Surrogate-model predictions

When TiN(100) [Fm3̄m] deposited on CaZnF₄(112) [I4₁/a] is calculated with ML-predicted r²SCAN+rVV10 (remark: this method failed a lab check: work of separation), the work of separation is 1.14 J/m².

We ran ML-predicted r²SCAN+rVV10 on SrSn(001) [Cmcm] deposited on WN(0001) [P6̄m2] and found that its work of separation is 2.72 J/m².

When CoSi(110) [P2₁3] deposited on InOF(101) [Fddd] is calculated with ML-predicted r²SCAN+rVV10 (remark: this method failed a lab check: work of separation), the work of separation is 1.53 J/m².

We ran ML-predicted r²SCAN+rVV10 on Li(111) [Im3̄m] deposited on Mg(0001) [P6₃/mmc] and found that its work of separation is 1.13 J/m².